| crystal | symmetry | theory | estimated bandgap [eV] |
|---|---|---|---|
| MgRhSi4 | Pmma, no. 51 | ML-r2SCAN+rVV10 | 0.0 |